Machine-learning estimates for known or invented materials:

Within ML-r2SCAN on a learned potential's paths, Rh_i migration in ordered RhGe0.125Si0.875 in No. 2 (path: the easiest) is found to have a migration energy of 1.2 eV.
Ta migration by the vacancy mechanism in ZnTa2O6 in P42212 (charge: 2, path: the easiest) was studied in ML-r2SCAN on a learned potential's paths, where its migration energy equals 2.8 eV.
Within ML-r2SCAN+rVV10 on a learned potential's paths, Be vacancy hopping in BeZnTe2 in No. 26 (ion charge: 2, path: the easiest) is found to have a migration energy of 1.4 eV.
Within ML-r2SCAN on a learned potential's paths, Mg vacancy hopping in MgSe in No. 9 (ion charge: 2, path: the easiest) is found to have a migration energy of 0.7 eV.
Within ML-r2SCAN on a learned potential's paths, Cu vacancy hopping in LaCuO2 in No. 166 (ion charge: 1, path: the easiest) is found to have a migration energy of 1.6 eV.
Within ML-r2SCAN on a learned potential's paths, Li vacancy hopping in Li2HgO2 in No. 139 (ion charge: 3, path: the easiest) is found to have a migration energy of 0.7 eV.
Within ML-HSE06 on a learned potential's paths, Mn vacancy hopping in Mn2SiO4 in No. 122 (ion charge: 2, path: the easiest) is found to have a migration energy of 0.8 eV.
Within ML-r2SCAN on a learned potential's paths, S_i migration in In3Sn2S2 in No. 166 (path: the easiest) is found to have a migration energy of 0.6 eV.
Within ML-HSE06 on a learned potential's paths, Nb vacancy hopping in ThNb2Po7Mo2O27 in No. 2 (ion charge: 2, path: the easiest) is found to have a migration energy of 2.8 eV.
Within ML-r2SCAN on a learned potential's paths, vanadium vacancy hopping in VB2O5 in No. 6 (ion charge: 1, path: the easiest) is found to have a migration energy of 2.4 eV.
Within ML-r2SCAN on a learned potential's paths, Lu vacancy hopping in Lu2O2(CN2) in No. 164 (ion charge: 3, path: the easiest) is found to have a migration energy of 2.7 eV.
Within ML-r2SCAN on a learned potential's paths, N migration by the vacancy mechanism in MnFe2PdN in Pmm2 (path: the easiest) is found to have a migration energy of 2.0 eV.